Estimates from a network trained on simulations for materials that may not exist:

Compound & Space group & System & Method & Remark & Result \\
\hline
Mn3(SO4)2 & P21/c & - & ML-r2SCAN+U shifted to the HSE06 gap & - & Abbe number 55.4 \\
LaMgAg2W2 & P-3m1 & - & ML-DFT-r2SCAN & - & interband ε2 (1 eV) 34.2 \\
Cu2CdGeSe3S & Cm & Mg on Ge's site, in the growth that favours it most & ML-r2SCAN with HSE06 band edges & further charges may be stable & formation energy with Fermi level at valence band top (charge 0) 2.38 eV \\
CaSn$_{8}$Te$_{4}$S$_{5}$ & Pm & - & ML-r2SCAN+rVV10 & - & hole density of states mass 0.45 m_e \\
Y$_{2}$Hf$_{2}$ScNi$_{2}$ & I4$_{1}$/amd & - & ML-DFT-r2SCAN & probably metallic, and in good metals electrons carry most of the heat & minimum lattice thermal conductivity 0.574 W/(m K) \\
In$_{5}$Zn$_{2}$Ti$_{5}$ & C2/m & - & ML-DFT-r2SCAN & - & sunlight absorbed by an opaque piece 43.9 % \\
Cs$_{8}$Tl$_{6}$Zn$_{3}$Se$_{4}$O$_{18}$ & C2/c & - & ML-r2SCAN+rVV10 shifted to the HSE06 gap & - & refractive index at long wavelengths 1.92 \\
Cr$_{5}$Si$_{4}$Ru$_{5}$ & F$\bar{4}$3m & - & ML-DFT-r2SCAN & - & absorption of a small sphere in water (700 to 1350 nm) 3.14 μm²/μm³ \\
ZnMg$_{3}$O$_{4}$ & I$\bar{4}$2m & - & ML-r2SCAN+SOC & - & conduction spin splitting 0.0 meV \\
FeGeF$_{7}$ & C2/m & - & ML-r2SCAN+U+rVV10 & - & density 4.03 g/cm³ \\
Ba$_{4}$Sc$_{4}$Te$_{3}$Pt$_{4}$S$_{9}$ & P$\bar{1}$ & - & ML-r2SCAN+SOC & - & valence spin splitting 0.00 meV \\
SrNi2(PS4)2 & Pmc21 & - & ML-r2SCAN+U and HSE06 & - & ionic permittivity 3.29 \\
Ba$_{6}$Sn$_{4}$S$_{2}$O$_{15}$ & P3m1 & - & ML-DFT-r2SCAN & - & mean longitudinal polar phonon 40.5 meV \\
Amm2 La4O4Se3(110) on I-42d AgGaTe2(101) & - & - & ML-r2SCAN+rVV10 with HSE06 band edges & - & conduction offset (film less substrate) 0.39 eV \\
NaSnRhF$_{6}$ & P4$_{2}$nm & - & ML-DFT-r2SCAN & - & formation energy with spin-orbit coupling -2.35 eV/atom \\
K$_{2}$ZrAs$_{2}$S$_{6}$ & P2/c & temperature: 300 K & ML-r2SCAN+rVV10 & - & heat capacity weighted anharmonic linewidth percent of frequency 4.32 \\